# Output of a DFT surrogate for known or invented materials

When monoclinic HgCu<sub>2</sub>SiTe<sub>2</sub>Se<sub>2</sub> (C2, no. 5) (at 300 K) is calculated with ML-r2SCAN+rVV10, the isochoric heat capacity per unit volume is 1.58 MJ/(m³ K). When langasite-type barium niobium gallium silicate (at 300 K) is calculated with ML-r2SCAN+U, the isochoric heat capacity per unit volume is 2.14 MJ/(m³ K). When Be3Mg4Si3O12Se (P-43n) (at 300 K) is calculated with ML-r2SCAN+U, the isochoric heat capacity per unit volume is 2.10 MJ/(m³ K). When triclinic TiSnCa<sub>2</sub>Ge<sub>2</sub>O<sub>10</sub> (P-1, no. 2) (at 300 K) is calculated with ML-DFT-r2SCAN, the isochoric heat capacity per unit volume is 2.48 MJ/(m³ K). When cubic TcBe<sub>2</sub>LiO<sub>6</sub> (Fm-3m, no. 225) (at 300 K) is calculated with ML-DFT-r2SCAN, the isochoric heat capacity per unit volume is 2.96 MJ/(m³ K). We ran ML-r2SCAN+U on tetragonal PtHfAs<sub>2</sub>O<sub>8</sub> (I-4m2, no. 119) (at 300 K) and found that its isochoric heat capacity per unit volume is 2.46 MJ/(m³ K). We ran ML-DFT-r2SCAN on monoclinic Zn<sub>3</sub>Mg<sub>3</sub>TeSe<sub>4</sub>S (C2/c, no. 15) (at 300 K) and found that its isochoric heat capacity per unit volume is 1.54 MJ/(m³ K). When ScGeNbO6 (P21) (at 300 K) is calculated with ML-DFT-r2SCAN, the isochoric heat capacity per unit volume is 2.80 MJ/(m³ K). We ran ML-r2SCAN+U on rhombohedral MoSnLi<sub>2</sub>O<sub>6</sub> (R3, no. 146) (at 300 K) and found that its isochoric heat capacity per unit volume is 2.94 MJ/(m³ K). When TiCoTeO6 (P-31c) (at 300 K) is calculated with ML-r2SCAN+U, the isochoric heat capacity per unit volume is 2.76 MJ/(m³ K). When rhombohedral SiBO<sub>3</sub>F (R3, no. 146) (at 300 K) is calculated with ML-DFT-r2SCAN, the isochoric heat capacity per unit volume is 1.74 MJ/(m³ K). We ran ML-DFT-r2SCAN on triclinic NbScCa<sub>3</sub>Si<sub>4</sub>O<sub>15</sub> (P1, no. 1) (at 300 K) and found that its isochoric heat capacity per unit volume is 2.32 MJ/(m³ K).